Machine-learning estimates, not calculations

Formula, Functional, Remark, Interface separation energy [J/m^2]
P63/mcm Y5Si3(0001) on Fm-3m Ag(111), ML-r2SCAN+rVV10, -, 1.79
film of VN(100) on PtGeSe(010), ML-r2SCAN+rVV10, this method failed a lab check: work of separation, 1.31
film of TaC(100) on NdMg₂(100), ML-r2SCAN+rVV10, -, 2.08
I4/mcm Ir3Si(101) on Cmcm TaB(001), ML-r2SCAN+rVV10, -, 5.16
film of LaGa₂(101̄1) on CdCN₂(011̄2), ML-r2SCAN+rVV10, this method failed a lab check: work of separation, 1.15
film of YB₁₂(110) on HfIr₃(110), ML-r2SCAN+rVV10, -, 5.27
film of Mg(0001) on CuAl(112̄), ML-r2SCAN+rVV10, -, 1.83
film of Sr₂Sn(001) on Si₃Ge(210) [diamond structure (310)], ML-r2SCAN+rVV10, -, 1.77